Estimated by a model fitted to DFT

Within ML-estimated HSE06 hybrid DFT, a beryllium–phosphorus defect pair (Be_Si–P_Si) in β-Si₃N₄ (P6₃/m) (remark: shallow levels aren't counted) is found to have a transition level ε(3-/-) measured from the VBM of 5.01 eV.
Within ML-HSE06 hybrid DFT, a germanium–carbon defect pair (Ge_Si–Cᵢ) in alpha-quartz SiO₂ is found to have an E_bind for Ge_Si× + Cᵢ× -> (Ge_Si-Cᵢ)× (energy cost of separating the pair) of 0.55 eV.
Within ML-predicted HSE06 hybrid DFT, Mn on Sc's site next to Mo on Sc's site in cubic Sc2O3 (Ia-3) (remark: shallow levels aren't counted) is found to have a transition level ε(3+/4+) measured from the VBM of 1.03 eV.
Within ML-r2SCAN meta-GGA, Cd migration by the interstitial mechanism in HfSiO4 (I41/amd) (zircon-type, charge 0) is found to have a migration barrier of 0.31 eV.
A tantalum–beryllium defect pair (Ta_In–Beᵢ) in bixbyite In₂O₃ (Ia3̄) was studied in surrogate HSE06 hybrid DFT, where its E_bind for Ta_In•• + Beᵢ•• + 2 e⁻ -> (Ta_In-Beᵢ)•• (energy cost of separating the pair) equals -0.74 eV.
A boron–tantalum defect pair (B_Hf–Ta_Hf) in ferroelectric orthorhombic HfO₂ was studied in surrogate HSE06 hybrid DFT (remark: shallow levels aren't counted), where its transition level ε(2-/-) measured from the VBM equals 5.09 eV.
Within ML-estimated HSE06 hybrid DFT, a boron–iron defect pair (B_Zr–Fe_Zr) in monoclinic ZrO₂ (remark: shallow levels aren't counted) is found to have a transition level ε(2+/3+) measured from the VBM of 0.22 eV.
Within surrogate HSE06 hybrid DFT, a beryllium–fluorine defect pair (Be_Sn–F_O) in cassiterite (SnO₂) (remark: shallow levels aren't counted) is found to have a transition level ε(-/0) measured from the VBM of 1.05 eV.
Within ML-estimated HSE06 hybrid DFT, a bismuth–titanium defect pair (Bi_Si–Ti_Si) in 4H-SiC (P6₃mc) is found to have an E_bind for Bi_Si• + Ti_Si× -> (Bi_Si-Ti_Si)• (energy cost of separating the pair) of 0.08 eV.
Mn on Ce's site next to interstitial C in ceria (CeO2) (Fm-3m) was studied in surrogate HSE06 hybrid DFT, where its E_bind for neutral defects (energy cost of separating the pair) equals 3.47 eV.
Within ML-estimated HSE06 hybrid DFT, an oxygen–yttrium defect pair (O_N–Y_Al) in 2H-AlN (remark: shallow levels aren't counted) is found to have a transition level ε(0/+) measured from the VBM of 4.93 eV.
The iron–vacancy pair moving on the cobalt sublattice in hexagonal Co (P6₃/mmc) (hcp) was studied in ML-estimated r2SCAN meta-GGA, where its migration barrier equals 0.75 eV.
Within ML-estimated r2SCAN meta-GGA, Pt migration by the vacancy mechanism in Ni (Fm-3m) (fcc, on Ni's site, paired with a vacancy of Ni) is found to have a migration barrier of 1.42 eV.
A gold–beryllium defect pair (Au_Si–Beᵢ) in diamond cubic Si (Fd3̄m) was studied in ML-estimated HSE06 hybrid DFT, where its E_bind for Au_Si× + Beᵢ× -> (Au_Si-Beᵢ)× (energy cost of separating the pair) equals 1.34 eV.
The sodium–vacancy pair moving on the lanthanum sublattice in trigonal La₂O₃ (P3̄m1) (hexagonal, q = -5) was studied in ML-predicted r2SCAN meta-GGA, where its migration barrier equals 1.64 eV.
Within surrogate HSE06 hybrid DFT, interstitial N next to interstitial Ni in CaF2 (Fm-3m) (remark: shallow levels aren't counted) is found to have a transition level ε(-/0) measured from the VBM of 5.93 eV.
Within ML-HSE06 hybrid DFT, W on Ge's site next to interstitial Co in α-quartz GeO2 (P3121) (remark: shallow levels aren't counted) is found to have a transition level ε(-/+) measured from the VBM of 4.91 eV.
Within ML-HSE06 hybrid DFT, an aluminum–sodium defect pair (Al_Ga–Na_Ga) in wurtzite GaN (P6₃mc) is found to have an E_bind for Al_Ga× + Na_Ga• -> (Al_Ga-Na_Ga)• (energy cost of separating the pair) of 0.09 eV.
A zirconium–vacancy defect pair (Zr_B–V_B) in cubic BAs (F4̄3m) was studied in ML-estimated HSE06 hybrid DFT (remark: shallow levels aren't counted), where its transition level ε(-/0) measured down from the CBM equals 1.01 eV.
Within surrogate HSE06 hybrid DFT, a boron–silicon defect pair (B_Si–Siᵢ) in zinc-blende SiGe (ordered mixed crystal) is found to have an E_bind for E_F at midgap (energy cost of separating the pair) of 1.25 eV.
Within ML-HSE06 hybrid DFT, a tin–zinc defect pair (Sn_Al–Zn_Al) in alpha-Al₂O₃ (R3̄c) is found to have an E_bind for Sn_Al• + Zn_Al× -> (Sn_Al-Zn_Al)• (energy cost of separating the pair) of 0.11 eV.
Within surrogate HSE06 hybrid DFT, a carbon–fluorine defect pair (C_Zr–Fᵢ) in monoclinic HfZrO₄ (Pc) (ordered mixed crystal) is found to have an E_bind for C_Zr× + Fᵢ′ -> (C_Zr-Fᵢ)′ (energy cost of separating the pair) of 1.01 eV.
Ge migration by the interstitial mechanism in YF3 (Pnma) (orthorhombic, charge -2) was studied in estimated HSE06 hybrid DFT, where its migration barrier equals 0.94 eV.
A bismuth–manganese defect pair (Bi_Ge–Mnᵢ) in Ge-I was studied in ML-predicted HSE06 hybrid DFT (remark: shallow levels aren't counted), where its transition level ε(+/2+) measured from the VBM equals 0.35 eV.